# A fitted model's guesses for known or invented materials

ML-hybrid DFT (HSE06) run on SrPtAu4 in No. 187 finished: predicted band gap = 0.00 eV
ML-hybrid DFT (HSE06) run on Cs4PH in No. 47 finished: predicted band gap = 1.15 eV
ML-hybrid DFT (HSE06) run on Ca2ThZrAs4 in No. 10 finished: predicted band gap = 0.00 eV
ML-HSE06+D3 run on SbMo2As3Se10 in No. 1 finished: predicted band gap = 1.33 eV